Approximate values from a learned model for real and hypothetical materials (not simulated directly)

barium molybdenum oxide Ba5Mo3O13 [#174] by ML-DD-r²SCANH => excess of the least direct gap over the band gap by DD-r2SCANH 0.033 eV
NbRhIr14 [P4/mmm] by ML-r²SCAN => spin polarisation at Fermi level -1 %
melt-quenched amorphous Ge41As6Se53 by ML-r²SCAN+rVV10 (remark: a learned potential made the glass) => mean coordination 2.9
PaScBa3KSb5 [#64] by ML-r²SCAN shifted to the HSE06 gap+SOC => efficiency of an ideal solar cell 0.5 μm thick by direct absorption 20.9 %